1. AlN(11-20) [P6_3mc] on a CrB(021) [Cmcm] substrate: ML-r2SCAN+rVV10 (remark: this method failed a lab check) work of separation 3.07 J/m²
2. TiB2(0001) [P6/mmm] on a PdHg(110) [P4/mmm] substrate: ML-r2SCAN+rVV10 (remark: this method failed a lab check) work of separation 3.72 J/m²